# Learned estimates of DFT results for real and hypothetical materials

Calculations on a neutral missing Te atom (VTe) in Tm₂STe (I4₁/amd) (tellurium chemical potential at its upper limit) with ML-r2SCAN+rVV10 yield a formation energy of 3.56 eV.
With ML-r2SCAN meta-GGA, we obtain for Ca₂La₂Y₃ (Cmmm) a shear modulus of 16.1 GPa.
With ML-r2SCAN with HSE06 band edges, we obtain for Cr on Be's site in BeSiAs2 (I-42d) (remark: further charges may be stable) a transition level above valence band (0/-1) of 1.25 eV.
With ML-r2SCAN+rVV10 with HSE06 band edges, we obtain for a 3C-Ag(111)/cubic Cu₃NbS₄(100) stack, coincidence cell 2 (remark: this method failed a lab check) an electron barrier of 0.80 eV.
Calculations on a cubic CoAl(100)/cubic MoN(100) junction with ML-r2SCAN+rVV10 (remark: this method failed a lab check) yield a work of separation of 5.03 J/m².
Calculations on a neutral missing Mg atom (VMg) in ZrMg₇ (R-3m) (magnesium chemical potential at its upper limit) with ML-r2SCAN meta-GGA yield a formation energy of 0.94 eV.
Calculations on a (312)-oriented surface of NaAg₃O₄ (Pmmm) with ML-r2SCAN meta-GGA yield a work function of 5.23 eV.
Calculations on Pt substituting for Zn (PtZn) in zinc rhodate (Fd-3m) with ML-r2SCAN with HSE06 band edges (remark: further charges may be stable) yield a transition level above valence band (+1/0) of 1.22 eV.
Calculations on SiCaAlOxNy glass (Si:Ca:Al = 72:18:10, O:N = 77:23) with ML-r2SCAN+rVV10 (remark: a learned potential made the glass) yield a density of 2.68 g/cm³.
With ML-r2SCAN with HSE06 band edges, we obtain for a missing O atom (VO) in BaMgO₂ (P3₁21) (remark: further charges may be stable) a transition level above valence band (+1/0) of 3.42 eV.
With ML-r2SCAN meta-GGA, we obtain for a (001)-oriented surface of Y₂Ag₂In (Immm) a surface energy of 1.13 J/m2.
With ML-r2SCAN+rVV10 with HSE06 band edges, we obtain for tetragonal BaTiO₃(100) deposited on cubic TiCoSb(110) a valence offset (film less substrate) of -2.64 eV.
With ML-r2SCAN with HSE06's shift, we obtain for amorphous B88Al12 oxynitride with 5% N (remark: a learned potential made the glass; this method failed a lab check) an estimated Tauc gap of 6.83 eV.
Calculations on the (112) surface of GeSi9 (P-4) with ML-r2SCAN meta-GGA yield an ionization potential of 5.12 eV.
With ML-r2SCAN meta-GGA, we obtain for Mo3Ni on amorphous HfO2 (remark: a learned potential made the glass) a unrelaxed work of separation of 2.60 J/m².
With ML-RPBE, we obtain for a (010)-oriented surface of BaPtSb₂ (Cmcm) an adsorption energy of H by RPBE of 0.05 eV.
Calculations on the Sr₀.₅Pb₀.₅Sn₀.₇₅Ti₀.₂₅O₃/KNbO₃ interface, strained to CaZrO₃ (001) with an ML model of a dielectric-dependent hybrid + SOC (remark: this method failed a lab check) yield a hole barrier from the first layer into the second of 0.54 eV.
Calculations on Y2Mn2PtAu (P-3m1) with ML-r2SCAN meta-GGA yield an estimated band gap of 0.00 eV.
With ML-r2SCAN meta-GGA, we obtain for LaRhSi (Pnma) a bulk modulus of 100 GPa.
Calculations on amorphous Mg72Si22B6 oxide with ML-r2SCAN+rVV10 (remark: a learned potential made the glass) yield a formation energy of -2.95 eV/atom.
Calculations on PaAsH₃OF₁₁ (P6₃) with ML-r2SCAN meta-GGA yield an electronic permittivity by r2SCAN of 2.16.
With ML-r2SCAN meta-GGA, we obtain for K in the Ta matrix (T = 700 K) a free energy of segregation to grain boundaries of -1.74 eV.
Calculations on C₁₇H₁₈N₂OS (P-1) with ML-r2SCAN+rVV10 yield a hole mass of 9.5 m_e.
Calculations on ZnTeO₄ (Pnc2) with ML-r2SCAN meta-GGA yield an electronic permittivity of 4.41.
With an ML model of a dielectric-dependent hybrid + SOC, we obtain for the β-(Al₀.₇₅In₀.₂₅)₂O₃/β-AlGaO₃ interface, strained to β-Al₁.₂₅Ga₀.₇₅O₃ (−201) (remark: this method failed a lab check) an electron barrier from the first layer into the second of 0.00 eV.
Calculations on CdZn₇O₈ (Cm) with ML-r2SCAN meta-GGA (remark: without LO-TO splitting) yield a highest zone-center phonon of 542 cm-1.
With ML-r2SCAN meta-GGA, we obtain for Zr₀.₇₄Bi₀.₂₆O₁.₈₇ glass (remark: a learned potential made the glass) a static dielectric constant of 25.4.
Calculations on Zr₅Ge₃O (P6₃/mcm) with ML-r2SCAN meta-GGA yield a formation energy of -1.36 eV/atom.
Calculations on a tetragonal Cu₂ZnSnSe₄(100)/cubic CoSi₂(111) junction with ML-r2SCAN+rVV10 (remark: this method failed a lab check) yield a work of separation of 1.40 J/m².
Calculations on Ti2Nb2O9 (C2/m) (temperature: 300) with ML-r2SCAN meta-GGA yield a mean lattice thermal conductivity with one isotope of each element at 300 K by the Boltzmann equation in r2SCAN of 5.9 W/(m K).
Calculations on Ge₀.₁₄As₀.₂₃S₀.₆₃ glass with ML-r2SCAN+D3 (remark: a learned potential made the glass) yield an estimated gap without tail states of 2.31 eV.
With ML-r2SCAN with HSE06 band edges, we obtain for a Zn-on-In antisite defect (ZnIn) in Na₂ZnIn₂S₅ (Cm) (growth conditions giving the lowest defect formation energy) (remark: further charges may be stable) a formation energy with Fermi level in mid gap of 0.23 eV.